Every entry in this file is a machine-learned estimate of what the listed functional would return, not a calculated or measured result. Some random noise has been added.

ML-r²SCAN | the W/Ge(100) interface with interstitial Au (remark: an idealized interface) | interfacial segregation energy | -2.5 eV
In ML-HSE, the binding energy (positive if they attract) (between neutral defects) associated with Au incorporated on the Ge sublattice paired with H incorporated on the Ge sublattice (AuGe–HGe) in zinc blende GeSi (modeled as an ordered alloy) is 1.1 eV.
The binding energy (positive if they attract) (between neutral defects) for a substitutional In atom paired with an interstitial F atom in diamond-cubic germanium (Fd-3m), according to ML-HSE, is 0.8 eV.
The ML-HSE result for the pairing energy (positive = bound) for neutral pair from neutral constituents of the Auᵢ-Hf_Mg complex in magnesia (MgO) is about 4.58 eV.
The ML-r²SCAN result for the work of adhesion (energy per area to part the interface into relaxed surfaces, leaving the impurity where the energy is lower) of the Sb(0001)/TiO2(110) (rutile type) junction incorporating Mg at 2.17 monolayer coverage (remark: not checked against measurements) is about 1.2 J/m2.
Modelling Ba on Zr's site next to Te on O's site in monoclinic ZrO2 (P21/c) with ML-HSE, one finds that the pairing energy (energy released on pairing) for neutral defects is 1.94 eV.
For a defect pair of a substitutional B impurity and an interstitial Cu atom (B_Ge–Cu_i) in diamond-cubic germanium (Fd-3m), ML-HSE gives the binding energy of the complex (neutral pair from neutral constituents, positive = bound) as about 1.1 eV.
ML-HSE puts the binding energy (positive if they attract) (between neutral defects) for the zinc-vacancy pair (Zn_i–V_Cu) in cuprite (copper(I) oxide) at about 3.55 eV.
